Machine-learning estimates, not calculations

Calculations on Cr(111) grown on Mo$_3$Ga(100) with ML-r2SCAN+rVV10 yield a work of separation (WoS) of 4.68 J/m2.
Calculations on Fm-3m HoAs(100) on I4/mmm In(101) with ML-r2SCAN+rVV10 yield a work of separation (WoS) of 0.88 J/m2.
Calculations on the Cu$_3$Au(111)/LaGaO$_3$(010) interface with ML-r2SCAN+rVV10 (remark: this method failed a lab check: a work of adhesion's change between two substrates) yield an interfacial cleavage energy of 1.69 J/m2.
With ML-r2SCAN+rVV10, we obtain for V$_2$GaC(10$\bar{1}$0) grown on HfRu(110) a work of separation (WoS) of 2.58 J/m2.
Calculations on Na(110) grown on BaI$_2$(100) with ML-r2SCAN+rVV10 (remark: this method failed a lab check: work of separation) yield a work of separation (WoS) of 0.26 J/m2.
With ML-r2SCAN+rVV10, we obtain for I4/mmm Ba2SnO4(001) on I4/mmm OsAl2(101) a work of separation (WoS) of 1.74 J/m2.
Calculations on Ni$_3$Si(100) grown on Ta$_2$C(10$\bar{1}$0) with ML-r2SCAN+rVV10 yield a work of separation (WoS) of 5.98 J/m2.
Calculations on MnAl(001) grown on Ti$_5$Se$_4$(110) with ML-r2SCAN+rVV10 yield a work of separation (WoS) of 1.7 J/m2.
Calculations on the Ba(110)/Mo$_2$C(111) interface with ML-r2SCAN+rVV10 (remark: this method has passed no lab check, and failed one on pairs that react) yield an interfacial cleavage energy of 1.93 J/m2.
Calculations on Cu$_3$Au(111) grown on TaNi$_3$(010) with ML-r2SCAN+rVV10 yield a work of separation (WoS) of 3.71 J/m2.
With ML-r2SCAN+rVV10, we obtain for Li$_2$CeP$_2$(10$\bar{1}$1) grown on SrMg$_2$As$_2$(0001) a work of separation (WoS) of 0.93 J/m2.
Calculations on TiSe(10$\bar{1}$0) grown on BaHI(001) with ML-r2SCAN+rVV10 (remark: this method failed a lab check: work of separation) yield a work of separation (WoS) of 0.19 J/m2.